Estimates, from a fitted model

Similarly, the ML-estimated lattice thermal conductivity of Ca3Sb3In is 0.77 W/(m K).

TaNi2Si displays an ML-estimated phononic thermal conductivity of 4.08 W m⁻¹ K⁻¹.

Meanwhile, the ML-estimated lattice thermal conductivity κ_L of Ir6Ga32S21 (P31m, trigonal) is 17.7 W/(m K).